Machine-learning estimates, not calculations

film of Ta₅Ge₃(101) on molybdenum monocarbide (112̄0); ML-predicted r²SCAN+rVV10; interface separation energy: 5.11 J/m²